Estimates from a network trained on simulations for real and hypothetical materials.

* Gd5Y10Mn2In6Co (I4/mcm): ML-r2SCAN K_0 54 GPa